- K15LaMg7Zr7Se32 (P1): ML-DFT-r2SCAN high-frequency dielectric constant ε_∞ (r2SCAN) 5.0